Machine-learning estimates, not calculations

ML-predicted HSE06 predicts that the Zr_Hf-Be_i complex in HfO2 (space group Pca21) has an equilibrium binding energy at the host's own trapped hole's level of 0.03 eV.
ML-estimated r2SCAN gives vacancy-assisted Na on Sc sites (with V_Sc) in charge state -5 in Sc2O3 (space group Ia-3) (bixbyite) a migration energy of 2.34 eV.
ML-HSE06 predicts that a complex of W at a La site and a vacant O site in hexagonal La2O3 (space group P-3m1) (remark: shallow levels aren't counted) has a charge transition level (-1/-2) below the conduction band minimum of 0.79 eV.
ML-estimated HSE06 gives the Cu_i defect and a single Ga interstitial side by side in β-Ga2O3 a binding energy of the complex formed via Cu_i(+1) + Ga_i(+1) → Cu_i–Ga_i(+2) of 1.03 eV.
ML-predicted r2SCAN predicts that As_i carrying total charge +5 in InGaZnO4 (ordered crystalline) has an activation energy for migration of 2.1 eV.
surrogate HSE06 gives the nearest-neighbour configuration of a single Sb atom replacing Ge and an interstitial C atom in rutile GeO2 (space group P42/mnm) (remark: shallow levels aren't counted) a +2/+1 level relative to the VBM of 2.39 eV.
estimated HSE06 predicts that Sr replacing a Ti atom paired with a Be_i interstitial in anatase TiO2 (space group I41/amd) has a charge-conserving binding energy for Sr_Ti(0) + Be_i(+2) → Sr_Ti–Be_i(+2) of 0.09 eV.
surrogate HSE06 predicts that a complex of the Hf_Zn substitutional defect and the Se-on-S substitution at nearest-neighbour separation in zinc-blende ZnS (space group F-43m) has a binding energy with the Fermi level at mid-gap of 0.07 eV.